Estimates, from a fitted model

# ML-estimated hardness [HV]; ML-estimated bulk modulus [GPa]
Ni2C, 732 218
FeCuNiRh, 227 177
Ca0.09CrO3Y0.91, 1431 204
La0.32Ho2.68NbO7 [C2221, orthorhombic], 893 136
CoB6, 2325 224
Si3Au2, 514 124
NbIrPb2O6 [Fm-3m, cubic], 617 161
VH4BrO4, 135 22.0
BaAuSi [P6/mmm], 353 61
CuB2C2, 1326 139
Hf3C2, 1309 193
MgSiN2Yb0.012Ho0.008O0.03, 1683 180
Zr0.63Hf0.37C, 2503 228
Te2CS, 132 15.2
HoCoS4, 536 82
HoN2C2, 387 63
YAl2C2, 1075 142
BeCu2C, 637 142
Ba3InAl3AsP5, 469 52
La3Zn5O12, 620 125
Cu8RuS8, 228 85
Pt0.97Ir0.03, 79 289
NdAl0.45Si1.55, 523 85
CaRuS3, 462 91
NaEuTe2, 106 28.6
Sr3Al3P5, 503 58
Zr2MnSe5, 236 43.1
C12S, 2540 71
Ti2Al0.19Sn0.81C, 410 152
LiH5Ir2S, 297 56
InAu5, 182 132
holmium hexaboride (HoB6), 2349 168